About these data: all values are estimated by a machine-learned model of the named method and are neither calculated nor measured. Some random noise has been added.

The value we adopt for the estimated r²SCAN+rVV10 interfacial work of separation of BaO-terminated BaTiO3(001) (cubic perovskite type) covered first with a sheet density of 3.2e14 Ti atoms per cm² and then with Mo(110) (remark: this method failed a lab check: a work of adhesion's change between two substrates) is 1.57 J m⁻².
Estimated HSE predicts the complex binding energy (energy cost of separating the pair) for neutral defects for phosphorus at the nitrogen position paired with arsenic at the nitrogen position (P_{N}–As_{N}) in gallium(III) nitride to be about 0.21 eV.
In the case of the Sn-Ag pair (Sn_Si–Ag_Si) in β-silicon nitride (P6_3/m, hexagonal), the E_b (energy released on pairing) for neutral defects from estimated HSE is about -0.1 eV.
Note on an overlayer of Ag(111) on CaMoO4(112) (scheelite type) with O at 3.0 atoms per nm² at the buried interface (remark: not checked against measurements): interfacial work of separation (both surfaces relaxed, impurity retained by the one that binds it more strongly) with estimated r²SCAN is about 0.8 J m⁻².
Note that the estimated HSE trap binding energy (last interstitial only, all species neutral, positive if trapped) for an extra B atom between lattice sites held at a dopant-vacancy complex of composition As3V in germanium is about 3.7 eV.
Evaluating the binding energy (positive if they attract) (between neutral defects) for the S_{i}–Fe_{Zn} pair in ZnO (zinc oxide) with estimated HSE gives 3.0 eV.
When interstitial Cu at an interface site in the BaSi (relaxed from COD 2311051)/Si(100) stack (remark: an idealized interface) is treated with estimated r²SCAN, the segregation energy (dopant energy at the best interface site minus that inside the semiconductor) is about -1.4 eV.
Using estimated r²SCAN, we find that the interfacial segregation energy (energy at the preferred interface site, taking the semiconductor interior as zero) for Mg substituting for Si in the interfacial region of Cu (fcc)/Si(111) (remark: an idealized interface) is -2.75 eV.
If estimated HSE is used for interstitial Zn added to a vacancy with one P on neighbouring lattice sites in Ge, the resulting neutral-interstitial binding energy is 4.64 eV.
The short answer is that the estimated r²SCAN+rVV10 relaxed work of separation for Cr(110) in contact with LiTaO3(10-10) (lithium niobate type) across an interface containing 2.8 atoms of Zr per square nanometre (remark: this method failed a lab check: a work of adhesion's change between two substrates) is 1.9 J m⁻².
Our estimated HSE estimate of the binding energy (positive if they attract) (between neutral defects) for Mg on Y's site next to Sb on O's site in cubic Y2O3 (Ia-3) is 2.1 eV.
If you need the binding energy (positive if they attract) (between neutral defects) for Be on the Si site neighboring Ta on the Si site in zinc-blende SiGe (atomically ordered alloy), estimated HSE gives 1.17 eV.
Based on estimated HSE, the complex binding energy for neutral pair from neutral constituents (positive = bound) for Bi at the O position neighboring H at the O position in α-quartz germanium dioxide (P3121) is estimated at 0.6 eV.
